Estimates, from a fitted model

# ML-estimated band gap [electron-volts]; ML-estimated volume modulus [gigapascals]
Ga1.33Cu0.67S2.5 is 2.0 61
Cs2Pt3RhSe6 is 1.2 26.0
ordered CdS0.2Te0.8 is 1.5 45.5
Si2.98Ge0.02N4 is 5.2 257
AlCdInTe4 is 1.8 29.8
Ni0.89Fe0.11O is 3.7 194
K2Re0.8Mo1.2S5 is 1.2 25.5
CsAl3P2O10 is 7.7 61